Surrogate-model predictions for real and hypothetical materials (not calculations):

Task: estimate the ML-HSE06 hybrid DFT result for the point defect Srᵢ in Ba₃SrSi₂ in Ibam (remark: further charges may be stable).
Answer: E(+/0) - E_VBM 0.31 eV